{"compound": "Pb2Cu2TiS4", "space_group": "No. 121", "system": "at 300 K", "method": "ML-r2SCAN", "median MFP of heat-carrying phonons [nm]": 7.1}
{"compound": "Al2MoO6", "space_group": "P42/mnm", "system": "at 300 K", "method": "ML-r2SCAN", "median MFP of heat-carrying phonons [nm]": 29.7}
{"compound": "Li2O2", "space_group": "No. 189", "system": "at 300 K", "method": "ML-r2SCAN", "median MFP of heat-carrying phonons [nm]": 7.1}
{"compound": "ScMo2I3Br4", "space_group": "P4/mnc", "system": "at 300 K", "method": "ML-r2SCAN+U+rVV10", "median MFP of heat-carrying phonons [nm]": 15.5}
{"compound": "Ba3La2GaIr3O12", "space_group": "P63mc", "system": "at 300 K", "method": "ML-r2SCAN", "median MFP of heat-carrying phonons [nm]": 14.2}
{"compound": "GaSbO4", "space_group": "No. 109", "system": "at 300 K", "method": "ML-r2SCAN+U", "median MFP of heat-carrying phonons [nm]": 69}
{"compound": "LiGaSSe", "space_group": "No. 9", "system": "at 300 K", "method": "ML-r2SCAN+rVV10", "median MFP of heat-carrying phonons [nm]": 100}
{"compound": "ordered AlAs0.5P0.5", "space_group": "No. 122", "system": "at 300 K", "method": "ML-r2SCAN", "median MFP of heat-carrying phonons [nm]": 480}
{"compound": "Sc6Mn2GaCuTe8S5", "space_group": "C2/m", "system": "at 300 K", "method": "ML-r2SCAN+rVV10", "median MFP of heat-carrying phonons [nm]": 24.1}
{"compound": "K2Rb4UCu6S12", "space_group": "No. 70", "system": "at 300 K", "method": "ML-r2SCAN", "median MFP of heat-carrying phonons [nm]": 6.3}
{"compound": "Sr2MgP2", "space_group": "No. 36", "system": "at 300 K", "method": "ML-r2SCAN+rVV10", "median MFP of heat-carrying phonons [nm]": 47}
{"compound": "NbRhSn", "space_group": "No. 216", "system": "at 300 K", "method": "ML-r2SCAN", "median MFP of heat-carrying phonons [nm]": 63}
{"compound": "Zn3Sb2", "space_group": "No. 164", "system": "at 300 K", "method": "ML-r2SCAN+rVV10", "median MFP of heat-carrying phonons [nm]": 6.3}
{"compound": "Ca2W3O8", "space_group": "No. 2", "system": "at 300 K", "method": "ML-r2SCAN+U", "median MFP of heat-carrying phonons [nm]": 54}
{"compound": "HgAu2F8", "space_group": "No. 124", "system": "at 300 K", "method": "ML-r2SCAN", "median MFP of heat-carrying phonons [nm]": 12.1}
{"compound": "ordered BeSnSb1.5As0.5", "space_group": "No. 5", "system": "at 300 K", "method": "ML-r2SCAN+rVV10", "median MFP of heat-carrying phonons [nm]": 275}
{"compound": "CuRhS2", "space_group": "No. 160", "system": "at 300 K", "method": "ML-r2SCAN", "median MFP of heat-carrying phonons [nm]": 50}
{"compound": "Zn2(SO3)F2", "space_group": "No. 62", "system": "at 300 K", "method": "ML-r2SCAN", "median MFP of heat-carrying phonons [nm]": 17.3}
{"compound": "Ba2Ta2O7", "space_group": "No. 2", "system": "at 300 K", "method": "ML-r2SCAN", "median MFP of heat-carrying phonons [nm]": 16.9}
{"compound": "MnCoSb2O8", "space_group": "No. 65", "system": "at 300 K", "method": "ML-r2SCAN+U", "median MFP of heat-carrying phonons [nm]": 64}
{"compound": "Li2MnS3", "space_group": "No. 12", "system": "at 300 K", "method": "ML-r2SCAN+U", "median MFP of heat-carrying phonons [nm]": 13.9}
{"compound": "CuScS2", "space_group": "No. 12", "system": "at 300 K", "method": "ML-r2SCAN", "median MFP of heat-carrying phonons [nm]": 51}
{"compound": "Ba5Ca2BiAsWO7", "space_group": "No. 2", "system": "at 300 K", "method": "ML-r2SCAN", "median MFP of heat-carrying phonons [nm]": 18.2}
{"compound": "Mn2(PO4)3", "space_group": "No. 148", "system": "at 300 K", "method": "ML-r2SCAN+U", "median MFP of heat-carrying phonons [nm]": 25.4}
{"compound": "LuGa3(BO3)4", "space_group": "No. 155", "system": "at 300 K", "method": "ML-r2SCAN", "median MFP of heat-carrying phonons [nm]": 14.7}
{"compound": "Zn4Ag3W2I3O20", "space_group": "No. 88", "system": "at 300 K", "method": "ML-r2SCAN", "median MFP of heat-carrying phonons [nm]": 14.2}
{"compound": "HgIn2O4", "space_group": "No. 227", "system": "at 300 K", "method": "ML-r2SCAN", "median MFP of heat-carrying phonons [nm]": 9.9}
{"compound": "Rb3Pm2Br9", "space_group": "No. 167", "system": "at 300 K", "method": "ML-r2SCAN+rVV10", "median MFP of heat-carrying phonons [nm]": 2.19}
{"compound": "TiTa2O7", "space_group": "No. 74", "system": "at 300 K", "method": "ML-r2SCAN", "median MFP of heat-carrying phonons [nm]": 8.5}
{"compound": "Al3TlCr4Se9S", "space_group": "P21", "system": "at 300 K", "method": "ML-r2SCAN", "median MFP of heat-carrying phonons [nm]": 5.6}
{"compound": "NaCaCl3", "space_group": "No. 148", "system": "at 300 K", "method": "ML-r2SCAN", "median MFP of heat-carrying phonons [nm]": 10.3}
{"compound": "K2YZnRhF12", "space_group": "No. 14", "system": "at 300 K", "method": "ML-r2SCAN", "median MFP of heat-carrying phonons [nm]": 4.7}